Estimated by a model fitted to DFT

{"formula": "VRh3(100) [Pm-3m]/TaRu(101) [P4/mmm] junction", "xc": "ML-r²SCAN+rVV10", "work of interfacial separation [J/m²]": 5.14}
{"formula": "NbAu2(11-20) [P6/mmm]/Ba2ZnN2(101) [I4/mmm] junction", "xc": "ML-r²SCAN+rVV10", "remark": "this method failed a lab check: work of separation", "work of interfacial separation [J/m²]": 0.93}
{"formula": "Hf3Te2(001) [I4/mmm]/Ba2ZrO4(001) [I4/mmm] junction", "xc": "ML-r²SCAN+rVV10", "remark": "this method failed a lab check: work of separation", "work of interfacial separation [J/m²]": 0.37}
{"formula": "Bi(0001) [R-3m]/Sb(0001) [R-3m] junction", "xc": "ML-r²SCAN+rVV10", "work of interfacial separation [J/m²]": 0.47}
{"formula": "ZrB2(0001) [P6/mmm]/Pt(100) [Fm-3m] junction", "xc": "ML-r²SCAN+rVV10", "work of interfacial separation [J/m²]": 6.73}
{"formula": "I41/amd Sn(100) on Imm2 Cu2SnTe3(010)", "xc": "ML-r²SCAN+rVV10", "work of interfacial separation [J/m²]": 0.55}
{"formula": "Pm-3n Nb3Te(110) on P21/m PbTi3O7(100)", "xc": "ML-r²SCAN+rVV10", "remark": "this method failed a lab check: work of separation", "work of interfacial separation [J/m²]": 2.3}
{"formula": "YSb(100) [Fm-3m]/ZrO2(101) [P4_2/nmc] junction", "xc": "ML-r²SCAN+rVV10", "remark": "this method failed a lab check: work of separation", "work of interfacial separation [J/m²]": 0.95}
{"formula": "SiSe2(110) [Ibam]/GaP(110) [F-43m] junction", "xc": "ML-r²SCAN+rVV10", "work of interfacial separation [J/m²]": 0.27}
{"formula": "PtSi(011) [Pnma]/FeNi(101) [P4/mmm] junction", "xc": "ML-r²SCAN+rVV10", "work of interfacial separation [J/m²]": 3.21}
{"formula": "Fm-3m NbN(100) on Pm-3m PbTiO3(100)", "xc": "ML-r²SCAN+rVV10", "remark": "this method failed a lab check: work of separation", "work of interfacial separation [J/m²]": 1.63}
{"formula": "ThP(100) [Fm-3m]/AlTi4N3(0001) [P6_3/mmc] junction", "xc": "ML-r²SCAN+rVV10", "work of interfacial separation [J/m²]": 2.91}